Predictions of a model fitted to DFT for materials that may not exist (not first-principles results).

* Se₁₃H₁₅BrO (space group P1̄): ML-r2SCAN+rVV10 density 3.40 g/cm³